formula; symmetry; method; result
Ru2GeSi; Pmma; ML-r²SCAN; interband ε2 (2 eV) 12.9
Cs3Ca2SnBr9; P63/mmc; ML-r²SCAN and r²SCAN+rVV10; reflectance below the gap 0.081